Machine-learning estimates, not calculations

Calculations on substitutional Cl on the C site neighboring substitutional Ga on the C site (ClC–GaC) in 3C-silicon carbide in F-43m, #216 with ML-DFT-HSE06 yield an E_b (energy cost of separating the pair) for neutral defects of 1.9 eV.
Calculations on Mn on In's site next to Sn on In's site in bixbyite In2O3 in Ia-3 with ML-DFT-HSE06 yield an E_b (energy cost of separating the pair) for Mn_In^{•} + Sn_In^{•} -> (Mn_In–Sn_In)^{••} of -0.31 eV.
With estimated DFT-HSE06, we obtain for substitutional Al on the B site neighboring substitutional W on the B site (AlB–WB) in c-boron nitride an E_b (energy cost of separating the pair) for E_F at the CBM of 0.49 eV.
With ML-estimated DFT-HSE06, we obtain for substitutional Se on the O site neighboring interstitial K (Se_O–K_i) in alpha-quartz silica in P3_221, #154 an E_b (energy cost of separating the pair) for Se_O^{•} + K_i^{•} -> (Se_O–K_i)^{••} of -0.81 eV.
With ML-estimated DFT-HSE06, we obtain for Ga on O's site next to Ge on Si's site in HfSiO4 in I41/amd an E_b (energy cost of separating the pair) for Ga_O^{•} + Ge_Si^{×} -> (Ga_O–Ge_Si)^{•} of 0.92 eV.
With ML-predicted DFT-HSE06, we obtain for substitutional Ga on the Hf site neighboring substitutional Re on the Zr site (GaHf–ReZr) in ordered Hf0.5Zr0.5O2 in Pc, #7 (modeled as an ordered alloy) an E_b (energy cost of separating the pair) for Ga_Hf′ + Re_Zr^{•} -> (Ga_Hf–Re_Zr)^{×} of 0.31 eV.
With ML-DFT-HSE06, we obtain for substitutional Mo on the Ga site neighboring interstitial Be (Mo_Ga–Be_i) in β-gallium oxide an E_b (energy cost of separating the pair) for neutral defects of 0.35 eV.
Calculations on substitutional Na on the Hf site neighboring substitutional W on the Hf site (NaHf–WHf) in m-hafnium oxide with ML-estimated DFT-HSE06 yield an E_b (energy cost of separating the pair) for Na_Hf′′′ + W_Hf′ -> (Na_Hf–W_Hf)′′′′ of -0.59 eV.
With surrogate DFT-HSE06, we obtain for substitutional Sb on the Sn site neighboring interstitial Mn (Sb_Sn–Mn_i) in rutile tin dioxide in P4_2/mnm, #136 an E_b (energy cost of separating the pair) for Sb_Sn^{•} + Mn_i^{×} -> (Sb_Sn–Mn_i)^{•} of 0.07 eV.
Calculations on substitutional Na on the Ga site neighboring substitutional Zr on the Zn site (NaGa–ZrZn) in IGZO in P2/m, #10 (modeled as an ordered alloy) with surrogate DFT-HSE06 yield an E_b (energy cost of separating the pair) for neutral defects of 5.69 eV.
Calculations on substitutional Se on the N site neighboring substitutional Se on the N site (SeN–SeN) in α-gallium nitride with ML-DFT-HSE06 yield an E_b (energy cost of separating the pair) for neutral defects of -0.44 eV.
Calculations on Cl on O's site next to In on Zr's site in monoclinic ZrO2 in P21/c with ML-estimated DFT-HSE06 yield an E_b (energy cost of separating the pair) for Cl_O′ + In_Zr′ -> (Cl_O–In_Zr)′′ of 0.9 eV.